Values estimated by a neural network for known or invented materials (not calculations)

At the ML-DFT-r2SCAN level, the (210) surface of MgZnP4 [Pna21] shows a specific surface energy of 0.71 J m-2.
At the ML-r2SCAN with hybrid band edges level, a Mg₀.₈Sc₀.₂O₁.₁ gate dielectric on 1L WSe₂ (remark: a learned potential made the glass; this method failed a lab check) shows a CBO (Mg₀.₈Sc₀.₂O₁.₁ relative to WSe₂) of 2.44 eV.